# Estimates from a network trained on simulations (not simulated directly)

LaPd8Pt4 (I4/mmm, no. 139) by ML-r2SCAN meta-GGA → interband contribution to ε_2 at 1.5 eV 26.6
Ba2Mg6AgGa (R-3m, no. 166) by ML-r2SCAN meta-GGA → interband contribution to ε_2 at 1.5 eV 28.9
Sc4TiCo5 (P4/mmm, no. 123) by ML-r2SCAN meta-GGA → interband contribution to ε_2 at 1.5 eV 15.1
Ce2RuAl (P4/mmm, no. 123) by ML-r2SCAN meta-GGA → interband contribution to ε_2 at 1.5 eV 30.9
Ni3PtIn3Sr2 (P-62m, no. 189) by ML-r2SCAN meta-GGA → interband contribution to ε_2 at 1.5 eV 19.3
CaP2In9 (P6/mmm, no. 191) by ML-r2SCAN meta-GGA → interband contribution to ε_2 at 1.5 eV 39.5
AgAuGa4 (P4/mmm, no. 123) by ML-r2SCAN meta-GGA → interband contribution to ε_2 at 1.5 eV 24.3
La2MgGe2 (P4/mbm, no. 127) by ML-r2SCAN meta-GGA → interband contribution to ε_2 at 1.5 eV 18.1
Ca9Hf8Zn10Pd6 (P4/mbm, no. 127) by ML-r2SCAN meta-GGA → interband contribution to ε_2 at 1.5 eV 24.3
Ba2ZnCoO6 (I4/m) by ML-r2SCAN+U → interband contribution to ε_2 at 1.5 eV 9.4
Y2MgInN (P3m1, no. 156) by ML-r2SCAN meta-GGA → interband contribution to ε_2 at 1.5 eV 17.1
La3Y2Zn3Cu2Ge10 (I4/mmm, no. 139) by ML-r2SCAN meta-GGA → interband contribution to ε_2 at 1.5 eV 23.4
Y2AlN (P6_3/mmc, no. 194) by ML-r2SCAN meta-GGA → interband contribution to ε_2 at 1.5 eV 14.4
La15In3Ag2Se19 (Pm, no. 6) by ML-r2SCAN+rVV10 → interband contribution to ε_2 at 1.5 eV 5.71
Ca3Cu4Ir2As6 (Immm) by ML-r2SCAN meta-GGA → interband contribution to ε_2 at 1.5 eV 14.9
Ba2CuS3 (Cmcm) by ML-r2SCAN meta-GGA → interband contribution to ε_2 at 1.5 eV 1.41